Zn₂B₂₄As₇P (#147) by ML-r2SCAN -> isotropic average of the lattice thermal conductivity tensor at room temperature without isotopic disorder (phonon Boltzmann equation, r2SCAN meta-GGA) 13.3 W/mK
ZrSiTe4 (Cmc21), temperature: 300 by ML-r2SCAN+rVV10 -> isotropic average of the lattice thermal conductivity tensor at room temperature without isotopic disorder (phonon Boltzmann equation, r2SCAN meta-GGA) 4.4 W/mK
Rb₃WF₈ (#36), at a temperature of 300 K by ML-r2SCAN+U+rVV10 -> isotopically pure lattice thermal conductivity 0.64 W/mK
MgFeAlO4 (Imma), at 300 K by ML-r2SCAN+U -> isotopically pure lattice thermal conductivity 26.9 W/mK
Rb₂Li₄H₁₅Ir₃ (#88), temperature: 300 by ML-r2SCAN+rVV10 -> isotropic average of the lattice thermal conductivity tensor at room temperature without isotopic disorder (phonon Boltzmann equation, r2SCAN meta-GGA) 1.27 W/mK
Ga2SiTe (I-42d) by ML-r2SCAN -> isotropic average of the lattice thermal conductivity tensor at room temperature without isotopic disorder (phonon Boltzmann equation, r2SCAN meta-GGA) 12.6 W/mK
YTlSn₂F₁₄ (#164), at a temperature of 300 K by ML-r2SCAN -> isotopically pure lattice thermal conductivity 1.56 W/mK
caesium nitrate (CsNO₃) (#62), at a temperature of 300 K by ML-r2SCAN+rVV10 -> isotopically pure lattice thermal conductivity 0.85 W/mK
C₄H₆N₄O₂ (#5) by ML-r2SCAN -> isotropic average of the lattice thermal conductivity tensor at room temperature without isotopic disorder (phonon Boltzmann equation, r2SCAN meta-GGA) 3.4 W/mK
Nd₂ThS₅ (#62) by ML-r2SCAN+rVV10 -> isotropic average of the lattice thermal conductivity tensor at room temperature without isotopic disorder (phonon Boltzmann equation, r2SCAN meta-GGA) 2.81 W/mK
SbAsOSeS (#14) by ML-r2SCAN -> isotropic average of the lattice thermal conductivity tensor at room temperature without isotopic disorder (phonon Boltzmann equation, r2SCAN meta-GGA) 1.44 W/mK
AgIn₂SbTe₂ (#36), at a temperature of 300 K by ML-r2SCAN+rVV10 -> isotopically pure lattice thermal conductivity 1.57 W/mK
Mg2ZnAs2 (P42mc), at 300 K by ML-r2SCAN -> isotopically pure lattice thermal conductivity 1.65 W/mK
NbWReS6 (P21/m), at 300 K by ML-r2SCAN -> isotopically pure lattice thermal conductivity 53 W/mK
Li₆CdGe₃Se₉ (#36) by ML-r2SCAN+rVV10 -> isotropic average of the lattice thermal conductivity tensor at room temperature without isotopic disorder (phonon Boltzmann equation, r2SCAN meta-GGA) 1.96 W/mK
CuNiO₂ (#194) by ML-r2SCAN -> isotropic average of the lattice thermal conductivity tensor at room temperature without isotopic disorder (phonon Boltzmann equation, r2SCAN meta-GGA) 39 W/mK
Ca₃Rh(CN)₃ (#2) by ML-r2SCAN -> isotropic average of the lattice thermal conductivity tensor at room temperature without isotopic disorder (phonon Boltzmann equation, r2SCAN meta-GGA) 2.64 W/mK
Ba3CaZn2W2O12 (R3m), at 300 K by ML-r2SCAN -> isotopically pure lattice thermal conductivity 2.23 W/mK
CuMg₂GaS₄ (#82), at a temperature of 300 K by ML-r2SCAN -> isotopically pure lattice thermal conductivity 7.9 W/mK
ordered In₀.₅Al₀.₅BO₃ (#148), at a temperature of 300 K by ML-r2SCAN+U -> isotopically pure lattice thermal conductivity 19.1 W/mK
Mg2SnO3 (Cmc21), temperature: 300 by ML-r2SCAN -> isotropic average of the lattice thermal conductivity tensor at room temperature without isotopic disorder (phonon Boltzmann equation, r2SCAN meta-GGA) 10.1 W/mK
Cs₂LiGaP₂ (#72), at a temperature of 300 K by ML-r2SCAN+rVV10 -> isotopically pure lattice thermal conductivity 2.31 W/mK
Ca₃In₂Te₄ (#164), at a temperature of 300 K by ML-r2SCAN -> isotopically pure lattice thermal conductivity 1.31 W/mK
AgBTeO (C2/m) by ML-r2SCAN -> isotropic average of the lattice thermal conductivity tensor at room temperature without isotopic disorder (phonon Boltzmann equation, r2SCAN meta-GGA) 1.50 W/mK